Estimates, from a fitted model

Columns: ML-estimated formation enthalpy [eV/atom]; ML-estimated total thermal conductivity [W/m·K]
Ta0.85I0.15P1.02 is -0.83 7.5
Rb3AgS2 (space group P21/c, monoclinic) is -1.06 0.92
NbO3 is -2.63 4.03
NaLi2ErBr6 is -1.97 0.62
Nd7Ge6CoO24 is -2.83 2.33
OsBi2 is 0.20 2.81
Na3Ag2AsSe4 is -0.65 0.397
NaPrEu3F10 is -4.06 1.99
WCd3 is 0.26 22.9
FeAl0.0091N0.9009 is -0.22 27.2
ScAl2Cu is -0.48 53
Co0.9Os0.1S1.33 is -0.52 5.0
CeCr4Zn8 is -0.14 6.4
ErSi2 is -0.56 27.8
Ir0.83Co0.17O2 (space group P42/mnm, tetragonal) is -0.89 57
Ti0.9Se0.1N0.97O0.23 is -1.83 4.96
ZnMoS4 is -0.62 3.63
Sc2Zn11 is -0.30 47.5
Ta7Sn10 is -0.13 5.5
Ce5Ir3 is -0.72 1.48
SmSCl is -2.50 1.36
SiRh5 is -0.31 22.6
NH4Fe(SeO4)2 is -0.94 1.68
CsPF6 is -3.00 1.27
K2W3O10 is -2.26 2.53
CuO4Sr2 (space group I4/mmm) is -2.13 9.7
Rb3HfAlF10 is -3.71 1.49
BiNb2 is -0.06 6.2
V2N is -0.95 31.6
Sr4Cr9O17 is -2.64 4.57
Cs2KInTe3 is -1.05 0.440
Bi2SiO4F2 is -2.26 1.57